compound  space group  method  remark  result
non-crystalline C₄₇S₂₇H₂₆ (mass density 2.034 g cm⁻³)  -  ML-r²SCAN+rVV10  a learned potential made the glass  formation energy 0.18 eV/atom
Cr₂Zr  P6₃/mmc, no. 194  ML-r²SCAN  -  resistivity at 300 K 55 μΩ cm